Estimated by a model fitted to DFT

We ran surrogate HSE on diffusion of Si-site Cu via Si vacancies in diamond-cubic Si (q=+1) and found that its migration barrier is 1.06 eV.

We ran ML-predicted HSE on the O_S-K_i associate in 2H-WS2 and found that its binding energy (positive if they attract) (O_S(0) + K_i(+1) → O_S–K_i(+1)) is 0.14 eV.

We ran ML-estimated HSE on the Cl_N-Va_N associate in h-BN and found that its binding energy (positive if they attract) (Fermi level at the conduction band's bottom) is 1.41 eV.

When the Li_Si-H_i associate in low quartz (SiO2) is calculated with surrogate HSE, the binding energy (positive if they attract) (between neutral defects) is 6.5 eV.

When interstitial H next to interstitial Li in θ-Al2O3 (C2/m) is calculated with surrogate HSE, the binding energy (positive if they attract) (between neutral defects) is 4.25 eV.

When the Be_Y-Ta_Y associate in cubic Y2O3 is calculated with estimated HSE, the binding energy (positive if they attract) (Fermi level at the conduction band's bottom) is 0.23 eV.

When the Sc_Ge-H_i associate in zinc-blende SiGe (alloy in an ordered configuration) is calculated with ML-predicted HSE, the binding energy (positive if they attract) (Sc_Ge(-1) + H_i(-1) → Sc_Ge–H_i(-2)) is -0.09 eV.

When the As_C-F_i associate in 4H-SiC is calculated with ML-predicted HSE, the binding energy (positive if they attract) (between neutral defects) is 3.78 eV.

We ran ML-r²SCAN on Cd migration by the vacancy mechanism in NiSi (Pnma) (orthorhombic, on Ni's site, paired with a vacancy of Ni) and found that its migration barrier is 2.53 eV.

When the Ca_Al-Li_Al associate in cubic AlAs is calculated with ML-predicted HSE, the binding energy (positive if they attract) (Ca_Al(-1) + Li_Al(-2) → Ca_Al–Li_Al(-3)) is -0.65 eV.

When Cu on Mg's site next to interstitial Li in MgO (Fm-3m) is calculated with surrogate HSE, the binding energy (positive if they attract) (Cu_Mg(-1) + Li_i(+1) → Cu_Mg–Li_i(0)) is 0.95 eV.

When the In_Al-Na_La associate in rhombohedral LaAlO3 (R-3c) is calculated with surrogate HSE, the binding energy (positive if they attract) (Fermi level at mid-gap) is 0.08 eV.

We ran surrogate HSE on the Sb_Ga-Va_P associate in zinc-blende GaP (F-43m) and found that its binding energy (positive if they attract) (between neutral defects) is 2.24 eV.

When a complex of C incorporated on the O sublattice and a vanadium interstitial in rutile (TiO2) is calculated with ML-predicted HSE (remark: shallow levels aren't counted), the transition level above valence band (+6/+5) is 2.12 eV.

When W_i diffusion in α-quartz GeO2 (q=+4) is calculated with ML-r²SCAN, the migration barrier is 1.66 eV.

We ran ML-estimated HSE on the As_Hf-In_Hf associate in monoclinic HfO2 (P2_1/c) and found that its binding energy (positive if they attract) (between neutral defects) is 3.36 eV.

We ran ML-estimated HSE on the B_Mo-Va_Mo associate in 2H-MoS2 (P6_3/mmc) and found that its binding energy (positive if they attract) (between neutral defects) is 1.61 eV.

We ran surrogate HSE on the Cu_Ga-Zr_Ga associate in wurtzite GaN (remark: shallow levels aren't counted) and found that its transition level above valence band (0/-1) is 1.27 eV.

We ran estimated HSE on the Ge_In-K_Ga associate in monoclinic InGaZnO4 (P2/m) (alloy in an ordered configuration) and found that its binding energy (positive if they attract) (Ge_In(+1) + K_Ga(0) → Ge_In–K_Ga(+1)) is 0.63 eV.

We ran ML-HSE on the I_N-O_i associate in beta-Si3N4 and found that its binding energy (positive if they attract) (I_N(+2) + O_i(-2) → I_N–O_i(0)) is 3.51 eV.

We ran ML-r²SCAN on I_i diffusion in monoclinic ZrO2 (q=-1) and found that its migration barrier is 1.8 eV.

When the Na_Zn-Mn_i associate in zincite (ZnO) is calculated with surrogate HSE (remark: shallow levels aren't counted), the transition level below conduction band (+3/+2) is 1.94 eV.

When the S_Te-Sc_Zn associate in cubic ZnTe (F-43m) is calculated with ML-HSE, the binding energy (positive if they attract) (S_Te(0) + Sc_Zn(-1) → S_Te–Sc_Zn(-1)) is 0.42 eV.

When the Sb_Ga-Te_O associate in beta-Ga2O3 is calculated with surrogate HSE, the binding energy (positive if they attract) (Fermi level at the conduction band's bottom) is 0.35 eV.

When Hf_i diffusion in zinc-blende GaAs (q=+2) is calculated with surrogate r²SCAN, the migration barrier is 1.78 eV.

When the Ti_Be-Cu_i associate in wurtzite BeO (P6_3mc) is calculated with ML-HSE (remark: shallow levels aren't counted), the transition level below conduction band (+2/+1) is 5.37 eV.

When the Zn_C-H_i associate in cubic C (Fd-3m) is calculated with ML-predicted HSE, the binding energy (positive if they attract) (between neutral defects) is 3.31 eV.

We ran ML-predicted HSE on Hf on O's site next to Sr on Hf's site in HfZrO4 (Pc) (an ordered alloy) (remark: shallow levels aren't counted) and found that its transition level above valence band (0/-1) is 4.1 eV.

When the Be_Si-Be_Zr associate in tetragonal ZrSiO4 (I4_1/amd) is calculated with estimated HSE (remark: shallow levels aren't counted), the transition level above valence band (-1/-2) is 1.68 eV.

We ran ML-HSE on the B_In-Ba_In associate in zinc-blende InP (F-43m) and found that its binding energy (positive if they attract) (B_In(0) + Ba_In(0) → B_In–Ba_In(0)) is 0.64 eV.

We ran ML-HSE on the Fe_Al-Ti_Al associate in w-AlN and found that its binding energy (positive if they attract) (Fe_Al(-1) + Ti_Al(-1) → Fe_Al–Ti_Al(-2)) is -0.17 eV.

When Pd_i diffusion in fluorite-type CaF2 (q=+1) is calculated with surrogate r²SCAN, the migration barrier is 1.64 eV.